These calculated values have been blurred a little, so none is exact

Q: What does approximate HSE06 give for a nearest-neighbor pair of a vacancy on the silicon site and germanium on the silicon site in 4H-SiC (remark: Ge_Si–v_Si(0) can rearrange into a lower defect; Ge_Si–v_Si can rearrange into a lower defect)?
A: The transition level for 0/-1 relative to the VBM is 0.88 eV.

Q: What does approximate HSE06 give for S on the N sublattice in the first coordination shell of one Zn atom in place of a host Al atom in wurtzite AlN?
A: The equilibrium binding energy at the conduction band's bottom is 0.5 eV.

Task: estimate the approximate r2SCAN result for Br_int, q = +1 in anatase TiO2.
Answer: rate-limiting migration barrier (in all three dimensions) 0.98 eV

Q: What does approximate HSE06 give for the C_O-N_O complex in cubic In2O3 (remark: C_O–N_O(+5) may not be converged; the host may rearrange around C_O(+4))?
A: The binding energy of the complex formed via C_O(+4) + N_O(+1) → C_O–N_O(+5) is 3.17 eV.

Q: What does approximate HSE06 give for one C atom in place of a host O atom in the first coordination shell of a single O vacancy in low quartz (SiO2) (remark: C_O–v_O(0) has rearranged away from the named sites)?
A: The binding energy in the neutral charge state is 1.49 eV.

Task: estimate the approximate HSE06 result for the Te_Si substitutional defect paired with the C interstitial at nearest-neighbour distance in silicon (remark: the host may rearrange around Te_Si–C_i(0)).
Answer: stabilization energy of the pair in Te_Si(0) + C_i(0) → Te_Si–C_i(0) 1.55 eV

Q: What does approximate HSE06 give for Ti replacing a Hf atom beside Mg replacing a Hf atom in monoclinic HfO2 (space group P21/c)?
A: The -2/-3 ionization level above the VBM is 4.04 eV.

Q: What does approximate HSE06 give for the Al_Ga-H_i pair in wurtzite GaN?
A: The neutral binding energy is -0.16 eV.

Q: What does approximate HSE06 give for gallium migration by the interstitial mechanism in YF3 (space group Pnma) (orthorhombic, charge +1)?
A: The migration barrier (along [0 1 0]) is 1.08 eV.

Q: What does approximate HSE06 give for a nearest-neighbor pair of a H interstitial and Hf substituting for Al in theta-Al2O3?
A: The ε(-1/-2) measured down from the conduction band edge is 0.54 eV.

Q: What does approximate r2SCAN give for interstitial W diffusion in GeO2 (space group P3121) (α-quartz, charge +2) (remark: r2SCAN's barrier changed by +0.51 eV from the smaller supercell to the larger, so it may not be converged in the cell's size; In r2SCAN a form with the displaced host atom further from the guest, or the host further rearranged, lies up to 0.1 eV below the lowest compact form)?
A: The migration energy (along [0 0 1]) is 1.52 eV.

Q: What does approximate r2SCAN give for the +1 state of interstitially diffusing Fe in WSe2 (space group P63/mmc) (bulk 2H, unpaired electrons: 3)?
A: The migration barrier (within the (0 0 1) plane) is 0.36 eV.

Task: estimate the approximate HSE06 result for the C_N-Ge_Si complex in β-Si3N4 (remark: some electrons of C_N–Ge_Si(-3) may be the host's own).
Answer: E(-1/-3) − E_VBM 4.97 eV

Task: estimate the approximate r2SCAN result for Mn(i) in charge state +3 in tetragonal SrTiO3 (unpaired electrons: 4).
Answer: migration barrier (in all three dimensions) 1.6 eV

Q: What does approximate HSE06 give for the Ge_C-Si_C pair in diamond?
A: The equilibrium binding energy at the valence band's top is -2.47 eV.

Q: What does approximate HSE06 give for oxygen in place of one arsenic atom paired with zinc at a gallium site in zinc-blende GaAs (remark: the host may rearrange around O_As–Zn_Ga(-2); at or just beyond a band edge in HSE06)?
A: The transition level for 0/-2 relative to the VBM is 0.94 eV.

Q: What does approximate HSE06 give for the Ta_Hf-V_Hf pair in HfZrO4 (space group Pc) (an ordered alloy)?
A: The E_C − ε(-1/-3) is 4.42 eV.

Task: estimate the approximate HSE06 result for Br in interstitial configuration, q = +1 in Ge (diamond-cubic).
Answer: long-range migration barrier (in all three dimensions) 1.85 eV